Surrogate-model predictions

{"compound": "orthorhombic CaTi2O4(001)/orthorhombic InSbS3(001) interface", "method": "ML-r²SCAN+rVV10", "remark": "this method failed a lab check: work of separation", "work of separation [J/m²]": 1.23}
{"compound": "P21/m ZrS3(001) on R-3 ZnSnF6(01-12)", "method": "ML-r²SCAN+rVV10", "work of separation [J/m²]": 0.18}
{"compound": "tetragonal Nb5Se4(100)/cubic MgAu(100) interface", "method": "ML-r²SCAN+rVV10", "work of separation [J/m²]": 0.74}
{"compound": "tetragonal TiGa3(001)/cubic Pt(110) interface", "method": "ML-r²SCAN+rVV10", "work of separation [J/m²]": 4.97}
{"compound": "monoclinic NdSe2(100)/cubic LaN(100) interface", "method": "ML-r²SCAN+rVV10", "work of separation [J/m²]": 0.8}
{"compound": "Imm2 Cu2GeTe3(101) on P6/mmm ThNi2(0001)", "method": "ML-r²SCAN+rVV10", "work of separation [J/m²]": 2.66}
{"compound": "I41/amd WB(112) on Fd-3m LiGa(100)", "method": "ML-r²SCAN+rVV10", "work of separation [J/m²]": 2.71}
{"compound": "orthorhombic Ni2Ge(101)/cubic Ta(110) interface", "method": "ML-r²SCAN+rVV10", "work of separation [J/m²]": 4.5}
{"compound": "Pnma ZrPtGe(100) on Fm-3m KBr(110)", "method": "ML-r²SCAN+rVV10", "remark": "this method failed a lab check: work of separation", "work of separation [J/m²]": 0.71}
{"compound": "cubic Au(110)/cubic CsH(100) interface", "method": "ML-r²SCAN+rVV10", "remark": "this method failed a lab check: work of separation", "work of separation [J/m²]": 1.09}
{"compound": "hexagonal CrSb(10-10)/orthorhombic YSi(010) interface", "method": "ML-r²SCAN+rVV10", "work of separation [J/m²]": 1.48}
{"compound": "cubic LaH2(110)/cubic Rb2SnCl6(110) interface", "method": "ML-r²SCAN+rVV10", "remark": "this method failed a lab check: work of separation", "work of separation [J/m²]": 1.61}
{"compound": "tetragonal IrO2(110)/cubic PrMg2(100) interface", "method": "ML-r²SCAN+rVV10", "work of separation [J/m²]": 5.16}
{"compound": "R-3m Ti8C5(0001) on P63/mmc Nb2GaC(0001)", "method": "ML-r²SCAN+rVV10", "work of separation [J/m²]": 5.85}
{"compound": "P-31m CaSb2O6(10-12) on R-3c LaAlO3(01-12)", "method": "ML-r²SCAN+rVV10", "work of separation [J/m²]": 1.75}
{"compound": "R-3m Y2C(0001) on Pm-3m FeRh(100)", "method": "ML-r²SCAN+rVV10", "work of separation [J/m²]": 3.47}
{"compound": "cubic CoSi(110)/rhombohedral KLaS2(10-14) interface", "method": "ML-r²SCAN+rVV10", "remark": "this method failed a lab check: work of separation", "work of separation [J/m²]": 0.84}
{"compound": "tetragonal CdAs2(100)/orthorhombic Ca2Ge(001) interface", "method": "ML-r²SCAN+rVV10", "work of separation [J/m²]": 1.65}
{"compound": "Cmcm Gd3NbO7(111) on I-42d ZnCN2(110)", "method": "ML-r²SCAN+rVV10", "work of separation [J/m²]": 1.4}
{"compound": "cubic LaNi2(110)/tetragonal CuGaS2(110) interface", "method": "ML-r²SCAN+rVV10", "remark": "this method failed a lab check: work of separation", "work of separation [J/m²]": 2.08}
{"compound": "tetragonal AgAlS2(101)/cubic ZnAl2O4(100) interface", "method": "ML-r²SCAN+rVV10", "work of separation [J/m²]": 2.07}
{"compound": "trigonal BaMg2P2(0001)/hexagonal MgTe(10-10) interface", "method": "ML-r²SCAN+rVV10", "work of separation [J/m²]": 0.91}
{"compound": "Cmcm BaPd(010) on Pnma NiGe(101)", "method": "ML-r²SCAN+rVV10", "work of separation [J/m²]": 1.67}
{"compound": "cubic CoGa(111)/rhombohedral RbHoS2(0001) interface", "method": "ML-r²SCAN+rVV10", "remark": "this method failed a lab check: work of separation", "work of separation [J/m²]": 0.42}